# Approximate values from a learned model (not simulated directly)

With ML-DFT-r2SCAN, we obtain for AcNbO4 (P21/c) (at 300 K) a lattice component of thermal diffusivity of 0.79 mm²/s.
With ML-DFT-r2SCAN, we obtain for Ba6HoSc(BO3)6 (No. 148) (at 300 K) a lattice component of thermal diffusivity of 0.90 mm²/s.
With ML-DFT-r2SCAN, we obtain for Zn5(PO4)3Br (P63/m) (at 300 K) a lattice component of thermal diffusivity of 0.69 mm²/s.
Calculations on Ba2SrCaSb2S (No. 71) (at 300 K) with ML-r2SCAN+rVV10 yield a lattice component of thermal diffusivity of 1.15 mm²/s.
Calculations on SrCa8Ga14Cu2O32 (P4122) (at 300 K) with ML-r2SCAN+U yield a lattice component of thermal diffusivity of 1.17 mm²/s.
Calculations on delafossite NdCuO2 (at 300 K) with ML-DFT-r2SCAN yield a lattice component of thermal diffusivity of 6.8 mm²/s.
With ML-r2SCAN+U, we obtain for HfZr7Mo8O32 (I-42m) (at 300 K) a lattice component of thermal diffusivity of 1.53 mm²/s.
Calculations on In2NiO4 (No. 61) (at 300 K) with ML-DFT-r2SCAN yield a lattice component of thermal diffusivity of 4.2 mm²/s.
Calculations on SrNaScTe2Se (No. 63) (at 300 K) with ML-r2SCAN+rVV10 yield a lattice component of thermal diffusivity of 1.09 mm²/s.
With ML-DFT-r2SCAN, we obtain for Nd8MgPd3O16 (Pbca) (at 300 K) a lattice component of thermal diffusivity of 1.55 mm²/s.
With ML-DFT-r2SCAN, we obtain for La2InN3 (No. 44) (at 300 K) a lattice component of thermal diffusivity of 4.7 mm²/s.
With ML-DFT-r2SCAN, we obtain for CsRbNpGeS6 (No. 2) (at 300 K) a lattice component of thermal diffusivity of 0.50 mm²/s.
With ML-r2SCAN+rVV10, we obtain for GeS (No. 62) (at 300 K) a lattice component of thermal diffusivity of 3.21 mm²/s.
With ML-r2SCAN+rVV10, we obtain for MgInTlTe4 (I-4) (at 300 K) a lattice component of thermal diffusivity of 1.50 mm²/s.
With ML-r2SCAN+rVV10, we obtain for Sc4SnSe4 (No. 12) (at 300 K) a lattice component of thermal diffusivity of 3.21 mm²/s.
Calculations on SrGeSbO6 (No. 13) (at 300 K) with ML-DFT-r2SCAN yield a lattice component of thermal diffusivity of 1.83 mm²/s.